Approximate values: calculated results with some random noise added.

For the pairing energy for Fermi level at the valence band maximum (positive = bound) for P on C's site next to interstitial N in 4H-SiC (P63mc) (remark: N_i can rearrange into a lower defect), the approximate hybrid DFT (HSE06) value is -0.46 eV.
Turning to an oxygen-site vacancy next to aluminum replacing lanthanum (VO–AlLa) in A-La2O3, the approximate hybrid DFT (HSE06) pairing energy for Al_La⁰ + V_O⁺ ⇌ (Al_La–V_O)⁺ (positive = bound) amounts to 0.1 eV.
Approximate hybrid DFT (HSE06) puts the pairing energy for C_Ga⁺ + Ca_Ga⁻ ⇌ (C_Ga–Ca_Ga)⁰ (positive = bound) for C on Ga's site next to Ca on Ga's site in wurtzite GaN (P63mc) at about 1.55 eV.
For the pairing energy for V_Ge⁻ + F_i⁻ ⇌ (V_Ge–F_i)²⁻ (positive = bound) of interstitial fluorine next to a vacancy (F_i–V_Ge) in diamond-cubic Ge (#227), approximate hybrid DFT (HSE06) yields 1.01 eV.
System: interstitial fluorine next to tin replacing germanium (F_i–Sn_Ge) in zinc-blende SiGe (#216, ordered alloy) (remark: Sn_Ge(0) can rearrange into a lower defect; F_i can rearrange into a lower defect); functional: approximate hybrid DFT (HSE06); pairing energy for Sn_Ge⁰ + F_i⁻ ⇌ (Sn_Ge–F_i)⁻ (positive = bound): 0.10 eV.
What does approximate DFT (r2SCAN) give for the pairing energy for Zn_Al⁻ + Zn_Al⁰ ⇌ (Zn_Al–Zn_Al)⁻ (positive = bound) of Zn on Al's site next to Zn on Al's site in wurtzite AlN (P63mc)? 0.19 eV.
Result for a gallium-on-antimony antisite defect next to a gallium-on-antimony antisite defect (GaSb–GaSb) in cubic GaSb (remark: Ga_Sb(-1) may not be converged), approximate hybrid DFT (HSE06) level, pairing energy for Ga_Sb⁻ + Ga_Sb⁻ ⇌ (Ga_Sb–Ga_Sb)²⁻ (positive = bound): 0.1 eV.
Note that the approximate hybrid DFT (HSE06) pairing energy for Hf_Al⁰ + Zn_Al⁻ ⇌ (Hf_Al–Zn_Al)⁻ (positive = bound) for zinc replacing aluminum next to hafnium replacing aluminum (ZnAl–HfAl) in sapphire (Al2O3) is about -0.55 eV.
Checked the approximate PBE0 pairing energy for C_O⁰ + Ti_Ga⁺ ⇌ (C_O–Ti_Ga)⁺ (positive = bound) for titanium replacing gallium next to carbon replacing oxygen (TiGa–CO) in β-Ga2O3 (#12) and got about -0.14 eV.
The pairing energy for Fermi level at the conduction band minimum (positive = bound) that approximate hybrid DFT (HSE06) assigns to selenium on a lattice site next to nitrogen on a lattice site (SeSi–NSi) in Si-I is about 2.65 eV.
Applied to interstitial copper next to gallium replacing aluminum (Cu_i–Ga_Al) in alpha-Al2O3, approximate hybrid DFT (HSE06) gives the pairing energy for Ga_Al⁰ + Cu_i²⁺ ⇌ (Ga_Al–Cu_i)²⁺ (positive = bound) as about -0.2 eV.
